Learned estimates of DFT results for known or invented materials (not first-principles results).

ML-r2SCAN+rVV10 with HSE06 band edges predicts that Fm-3m NaBr(110) on Pa-3 FeS2(100) has a barrier height for holes going from NaBr to FeS$_2$ of -1.6 eV. ML-r2SCAN+rVV10 with HSE06 band edges gives Fd-3m Ge(110) on Pm-3m Mg3NF3(100) a barrier height for holes going from Ge to Mg$_3$NF$_3$ of 3.1 eV. ML-r2SCAN+rVV10 with HSE06 band edges predicts that the orthorhombic In$_4$Se$_3$(010)/PbFCl-type NdOCl(001) heterojunction, coincidence cell 2 (remark: 4f levels left out) has a barrier height for holes going from In$_4$Se$_3$ to NdOCl of 3.2 eV. ML-r2SCAN+rVV10 with HSE06 band edges predicts that the orthorhombic CaTiO$_3$(100)/cubic Si(110) heterojunction has a barrier height for holes going from CaTiO$_3$ to Si of -3.4 eV. ML-r2SCAN+rVV10 with HSE06 band edges predicts that the tetragonal PbTiO$_3$(100)/trigonal AgScSe$_2$(0001) heterojunction has a barrier height for holes going from PbTiO$_3$ to AgScSe$_2$ of -1.6 eV. ML-r2SCAN+rVV10 with HSE06 band edges predicts that the c-BN(110)/cubic Ho$_2$O$_3$(100) heterojunction (remark: 4f levels left out) has a barrier height for holes going from BN to Ho$_2$O$_3$ of 0.3 eV. ML-r2SCAN+rVV10 with HSE06 band edges gives the cubic TbNiSb(110)/antiperovskite K$_3$OI(100) heterojunction, coincidence cell 2 (remark: 4f levels left out) a barrier height for holes going from TbNiSb to K$_3$OI of 2.3 eV. ML-r2SCAN+rVV10 with HSE06 band edges gives the orthorhombic MgGeN$_2$(100)/orthorhombic InS(010) heterojunction, coincidence cell 2 a barrier height for holes going from MgGeN$_2$ to InS of -1.3 eV. ML-r2SCAN+rVV10 with HSE06 band edges gives the trigonal MgI$_2$(01$\bar{1}$1)/monoclinic BiScO$_3$(010) heterojunction a barrier height for holes going from MgI$_2$ to BiScO$_3$ of 1.1 eV. ML-r2SCAN+rVV10 with HSE06 band edges predicts that the tetragonal GeO$_2$(100)/tetragonal HgCdTe$_2$(100) [zincblende (110)] heterojunction has a barrier height for holes going from GeO$_2$ to HgCdTe$_2$ of -3.3 eV. ML-r2SCAN+rVV10 with HSE06 band edges gives the rhombohedral MoS$_2$(0001)/trigonal Mg$_3$Nb$_6$O$_{11}$(0001) heterojunction a barrier height for holes going from MoS$_2$ to Mg$_3$Nb$_6$O$_{11}$ of -0.5 eV. ML-r2SCAN+rVV10 with HSE06 band edges gives the rhombohedral Sr$_2$NBr(0001)/orthorhombic CaSO$_4$(001) heterojunction a barrier height for holes going from Sr$_2$NBr to CaSO$_4$ of 2.9 eV. ML-r2SCAN+rVV10 with HSE06 band edges gives Fdd2 PdF4(010) on P63/mmc MoTe2(0001) a barrier height for holes going from PdF$_4$ to MoTe$_2$ of -1.8 eV. ML-r2SCAN+rVV10 with HSE06 band edges gives Ia-3 Pr2O3(110) on Pm-3m BaSnO3(110), fit 2 (remark: 4f levels left out) a barrier height for holes going from Pr$_2$O$_3$ to BaSnO$_3$ of 0.8 eV. ML-r2SCAN+rVV10 with HSE06 band edges predicts that R-3m KDyS2(0001) on I-42d AgGaS2(101) (remark: 4f levels left out) has a barrier height for holes going from KDyS$_2$ to AgGaS$_2$ of 1.8 eV. ML-r2SCAN+rVV10 with HSE06 band edges predicts that the monoclinic La$_2$Si$_2$O$_7$(011)/c-BN(110) heterojunction has a barrier height for holes going from La$_2$Si$_2$O$_7$ to BN of -0.1 eV.